Estimated by a model fitted to DFT

Crystal & Theory & Work of separation [J/m²] \\
\hline
Zn2PN3(100) (Cmc2_1) with a Na2Se(111) (Fm-3m) overlayer & ML-predicted r2SCAN+rVV10 & 0.69 \\
ThSe(100) (Fm-3m) with an YRh2(110) (Fd-3m) overlayer & ML-predicted r2SCAN+rVV10 & 2.82 \\